{"formula": "glassy Ni₈₀Si₇B₁₃ (at.%)", "xc": "ML-r2SCAN meta-GGA", "remark": "a learned potential made the glass", "density [g cm⁻³]": 8.33}